Machine-learning estimates for possibly hypothetical materials (not first-principles results).

[ML-DFT (r2SCAN)] ErCoNiV₂ [I4̄m2, No. 119] (remark: 4f moments left out): net magnetic moment = 0.001 μB/atom
[ML-DFT (r2SCAN)] Sr₄GdAs₂RuO₁₃ [Pca2₁, No. 29]: lead of parallel spins over the best other order = -3 meV per magnetic atom